# Machine-learning estimates for materials that may not exist (not calculations)

HoMo6S8 [R-3, No. 148]; ML-HSE06 (remark: 4f levels left out); estimated band gap 0.00 eV